crystal	space group	case	functional	result
intermetallic MgTaIrZn	F-43m	temp. 300 K	ML-r2SCAN meta-GGA	monoisotopic lattice thermal conductivity 8.4 W m-1 K-1
Be4Ga2Au2Se7S	P2/c	temp. 300 K	ML-r2SCAN meta-GGA	monoisotopic lattice thermal conductivity 1.23 W m-1 K-1
RbAgHfS3 (rubidium silver hafnium sulfide)	P21	temp. 300 K	ML-r2SCAN+rVV10	monoisotopic lattice thermal conductivity 1.08 W m-1 K-1
LaY3S6	P21/m	at 300 K	ML-r2SCAN meta-GGA	monoisotopic lattice thermal conductivity 3.5 W m-1 K-1
C13H17Cl2NO	P21	-	ML-r2SCAN meta-GGA	mean κ_lat at 300 K with no phonon–isotope scattering (r2SCAN phonon BTE) 1.11 W m-1 K-1
SrAs2O6	P-31m	temp. 300 K	ML-r2SCAN meta-GGA	monoisotopic lattice thermal conductivity 13.5 W m-1 K-1
Tm3ScS6 (thulium scandium sulfide)	F222	-	ML-r2SCAN+rVV10	mean κ_lat at 300 K with no phonon–isotope scattering (r2SCAN phonon BTE) 4.5 W m-1 K-1
Mg2GeO4	I-42d	at 300 K	ML-r2SCAN meta-GGA	monoisotopic lattice thermal conductivity 13.7 W m-1 K-1
Ba3NaZrBiO8	P1	at 300 K	ML-r2SCAN meta-GGA	monoisotopic lattice thermal conductivity 1.57 W m-1 K-1
RbAl3SnP4 (rubidium aluminum tin phosphide)	P63mc	temperature: 300	ML-r2SCAN+rVV10	mean κ_lat at 300 K with no phonon–isotope scattering (r2SCAN phonon BTE) 10.7 W m-1 K-1
Na3Pb2US6	P-1	temperature: 300	ML-r2SCAN+rVV10	mean κ_lat at 300 K with no phonon–isotope scattering (r2SCAN phonon BTE) 1.19 W m-1 K-1
MgTa2Rh3Sb3 (magnesium tantalum rhodium antimonide)	Cc	temp. 300 K	ML-r2SCAN meta-GGA	monoisotopic lattice thermal conductivity 9.6 W m-1 K-1
La6Ce3N10 (lanthanum cerium nitride)	Cm	temperature: 300	ML-r2SCAN meta-GGA	mean κ_lat at 300 K with no phonon–isotope scattering (r2SCAN phonon BTE) 2.84 W m-1 K-1
CdBrCl	Pnma	-	ML-r2SCAN+rVV10	mean κ_lat at 300 K with no phonon–isotope scattering (r2SCAN phonon BTE) 1.24 W m-1 K-1
CaGeIrO6	P-31c	temp. 300 K	ML-r2SCAN meta-GGA	monoisotopic lattice thermal conductivity 8.7 W m-1 K-1
Ac2SeO6	Fm-3m	-	ML-r2SCAN meta-GGA	mean κ_lat at 300 K with no phonon–isotope scattering (r2SCAN phonon BTE) 7.6 W m-1 K-1
Sr2MnGaSe5	P1	-	ML-r2SCAN meta-GGA	mean κ_lat at 300 K with no phonon–isotope scattering (r2SCAN phonon BTE) 0.91 W m-1 K-1
Cs2MgMnH6 (cesium magnesium manganese hydride)	P-3m1	temp. 300 K	ML-r2SCAN meta-GGA	monoisotopic lattice thermal conductivity 2.81 W m-1 K-1
SiSn2Ge3Se9	I4/mcm	temp. 300 K	ML-r2SCAN+rVV10	monoisotopic lattice thermal conductivity 0.61 W m-1 K-1
Li5MgAl2H13	Pna21	at 300 K	ML-r2SCAN meta-GGA	monoisotopic lattice thermal conductivity 3.3 W m-1 K-1
MnP-type vanadium monosulfide	-	temp. 300 K	ML-r2SCAN meta-GGA	monoisotopic lattice thermal conductivity 13.0 W m-1 K-1
Al2Zn3Cd5As2Se8	P-1	at 300 K	ML-r2SCAN+rVV10	monoisotopic lattice thermal conductivity 2.98 W m-1 K-1
Sc8Ga4Ge3O24	P-43m	temp. 300 K	ML-r2SCAN meta-GGA	monoisotopic lattice thermal conductivity 4.5 W m-1 K-1
Ba2Ra3Br5Cl3F2	P-1	at 300 K	ML-r2SCAN+rVV10	monoisotopic lattice thermal conductivity 0.71 W m-1 K-1